Task: estimate the ML-r²SCAN result for Pa2CrRhO8 [Cmmm].
Answer: mh 3.4 m0

Q: What does ML-r²SCAN give for a single copper impurity atom in face-centered cubic Zn?
A: The solution enthalpy referenced to the pure solute element is 0.06 eV.

Q: What does ML-r²SCAN give for UCaO4 [Cmmm] (at a temperature of 300 K)?
A: The lattice thermal conductivity without isotope scattering is 11.4 W/mK.

Q: What does ML-r2SCAN with hybrid band edges give for a-TaO1.52N0.65 in contact with monolayer MoTe2 (remark: a learned potential made the glass; this method failed a lab check)?
A: The conduction band discontinuity (insulator minus the semiconductor) is 0.18 eV.

Task: estimate the ML-r2SCAN with HSE06 band edges result for ScAg4 on GaSb(110) (remark: this method failed a lab check).
Answer: Ec − EF at the interface 0.21 eV

Q: What does ML-HSE give for the neutral O vacancy in InSiPO6 [P-31c] (O-rich chemical potentials)?
A: The ΔEf is 4.93 eV.

Q: What does ML-r²SCAN give for a single nickel impurity atom in Sb [Pm-3n]?
A: The solution enthalpy referenced to the pure solute element is 0.36 eV.

Task: estimate the ML-r2SCAN with HSE06's shift result for amorphous Ge16As5Se54Te25 (remark: a learned potential made the glass; this method failed a lab check).
Answer: estimated Tauc gap 1.21 eV

Task: estimate the ML-r2SCAN+rVV10 result for monolayer PtS2 contacted by 1T-TaSe2.
Answer: work of adhesion W_adh for rigid separation 0.29 J/m²

Task: estimate the ML-r²SCAN result for the GeTaP3O12 (11-20) surface [R3c].
Answer: surface energy per unit area 1.21 J/m²

Task: estimate the ML-r2SCAN+rVV10 result for a tetragonal NbPd3(101)/tetragonal TiAlN2(001) [rock salt (100)] stack (remark: this method failed a lab check).
Answer: work of separation (WoS) 3.35 J/m²

Q: What does ML-r²SCAN give for Cd3Cu on amorphous ZrO2 (remark: a learned potential made the glass)?
A: The work of adhesion Wad for rigid separation is 0.51 J/m².

Q: What does ML-r²SCAN give for HfN on c-BN(110)?
A: The energy per unit interface area is 3.37 J/m².

Q: What does ML-r²SCAN give for the Ga4BaO7 (0001) surface [P312]?
A: The surface energy per unit area is 1.15 J/m².

Task: estimate the ML-r2SCAN+rVV10 result for a-Si0.7La0.17Ca0.13O1.298N0.325 (remark: a learned potential made the glass).
Answer: formation energy -2.77 eV/atom

Q: What does ML-r²SCAN give for Ga7Cu4Ni3Au19 [Pbam]?
A: The E_f is -0.11 eV/atom.

Q: What does ML-r²SCAN give for HgMg4S5 [R3m]?
A: The r2SCAN high-frequency relative permittivity is 4.62.

Task: estimate the ML-r²SCAN result for AlCd2PN4 [P-1].
Answer: bulk modulus 168 GPa

Task: estimate the ML-HSE06 with spin–orbit coupling result for In0.8125Ga0.1875As0.0625P0.9375/Hg0.3125Zn0.0625Cd0.625S on a (110) GaAs substrate (remark: this method failed a lab check).
Answer: conduction band step from the first layer to the second layer -0.70 eV

Task: estimate the ML-r2SCAN+rVV10 result for a-P9Sr12Ga7Te72 (remark: a learned potential made the glass).
Answer: formation energy -0.21 eV/atom

Task: estimate the ML-r2SCAN+rVV10 result for AlAuMg2Se4 [I-42m].
Answer: mh 1.54 m0

Q: What does ML-HSE give for Gd4Ca3O9 [R3]?
A: The estimated electronic band gap is 5.10 eV.

Task: estimate the ML-r²SCAN result for CaSrCs2Br6 [P2_1/c].
Answer: me* 0.36 m0

Q: What does ML-r2SCAN+rVV10 give for the Cu2TaCaAs3 (102) surface [C2]?
A: The surface energy per unit area is 0.82 J/m².

Task: estimate the ML model of a learned potential result for amorphous La53Ge41Ti6 oxynitride with 33% N.
Answer: ρ 5.39 g cm⁻³

Q: What does ML-r2SCAN+rVV10 give for C8H17N3O4 [P2_1]?
A: The me* is 7.2 m0.

Q: What does ML-r2SCAN+rVV10 give for Tl2UBr6 [Fm-3m] (remark: without LO-TO splitting)?
A: The ω_max(Γ) is 196 1/cm.

Task: estimate the ML-r²SCAN result for NiRuHfSc [P4mm].
Answer: estimated electronic band gap 0.00 eV

Task: estimate the ML-r2SCAN with hybrid band edges result for amorphous Sc0.5Zn0.5O0.76N0.33 on GaN (remark: a learned potential made the glass; this method failed a lab check).
Answer: conduction band discontinuity (insulator minus the semiconductor) 0.45 eV

Task: estimate the ML-r2SCAN+rVV10 with HSE06 band edges result for AgMg(110)/rhombohedral perovskite-type LaAlO3(10−10).
Answer: Ec − EF at the interface 1.28 eV

Q: What does ML-rev-vdW-DF2 give for Pd3Sb2Ta2 [R-3m]?
A: The E_f is -0.21 eV/atom.

Task: estimate the ML-r2SCAN+D3 result for a-Ge18Si11Se71 (remark: a learned potential made the glass).
Answer: formation energy -0.22 eV/atom